Machine-learning estimates for materials that may not exist (not calculations):

We ran ML-r2SCAN on F12 Ge1 Rb4 Si1 (010) (space group #9) and found that its surface formation energy is 0.22 J m⁻².